Estimated by a model fitted to DFT

Im-3m Na(110) on F-43m InSb(110) | ML-predicted r2SCAN+rVV10 (remark: this method failed a lab check: work of separation) | ideal work of separation 1.05 J m⁻²
InN(11-20) (P6_3mc)/KMnF3(100) (Pm-3m) | ML-predicted r2SCAN+rVV10 | ideal work of separation 1.8 J m⁻²
YP(100) (Fm-3m)/TmNiSb(110) (F-43m) | ML-predicted r2SCAN+rVV10 (remark: this method failed a lab check: work of separation) | ideal work of separation 1.43 J m⁻²
LaInO3(110) (Pnma)/MgGeN2(010) (Pna2_1) | ML-predicted r2SCAN+rVV10 | ideal work of separation 2.11 J m⁻²
Cr3C2(001) (Pnma)/SrS2(001) (I4/mcm) | ML-predicted r2SCAN+rVV10 (remark: this method failed a lab check: work of separation) | ideal work of separation 3.12 J m⁻²
YCu5(10-10) (P6/mmm)/Pd3Sn(100) (Pm-3m) | ML-predicted r2SCAN+rVV10 | ideal work of separation 3.78 J m⁻²
P42/mnm MoO2(100) on Pnma LaGaO3(110) | ML-predicted r2SCAN+rVV10 (remark: this method failed a lab check: work of separation) | ideal work of separation 1.59 J m⁻²
Fm-3m NbC(100) on Pnnm CaBr2(100) | ML-predicted r2SCAN+rVV10 (remark: this method failed a lab check: work of separation) | ideal work of separation 0.34 J m⁻²
CuAu(101) (P4/mmm)/Pt2Si(100) (I4/mmm) | ML-predicted r2SCAN+rVV10 | ideal work of separation 2.69 J m⁻²
Nb(110) (Im-3m)/AuSn(0001) (P6_3/mmc) | ML-predicted r2SCAN+rVV10 | ideal work of separation 3.31 J m⁻²
I4/mcm Mo5Si3(110) on Pnma TiSi(001) | ML-predicted r2SCAN+rVV10 | ideal work of separation 3.46 J m⁻²
CoPt(101) (P4/mmm)/Li(100) (Im-3m) | ML-predicted r2SCAN+rVV10 | ideal work of separation 2.63 J m⁻²